Machine-learning estimates, not calculations

## wurtzite gallium nitride, complex formed by an interstitial Fe atom and Ca replacing Ga
ML-DFT-HSE06 results
binding energy (positive if they attract) (Ca_Ga(-1) + Fe_i(+1) → Ca_Ga–Fe_i(0)): 0.84 eV